{"compound": "NbWMoGa", "space_group": "No. 216", "method": "ML-r²SCAN", "mean atomic volume [Å³/atom]": 16}
{"compound": "Ir2TiSb", "space_group": "P63/mmc", "method": "ML-r²SCAN", "mean atomic volume [Å³/atom]": 17}
{"compound": "ScTi₁₁B₂₄", "space_group": "No. 166", "method": "ML-r²SCAN", "mean atomic volume [Å³/atom]": 8.7}
{"compound": "Zr6Fe9SiAg3", "space_group": "R-3m", "method": "ML-r²SCAN", "mean atomic volume [Å³/atom]": 16}